Calculated results with some random noise added

{"formula": "4H-silicon carbide", "case": "carbon self-interstitial adjacent to interstitial fluorine", "xc": "approximate HSE06", "remark": "the host may rearrange around C_i–F_i(0)", "binding energy (positive if they attract) (C_i(+1) + F_i(-1) → C_i–F_i(0)) [eV]": 1.82}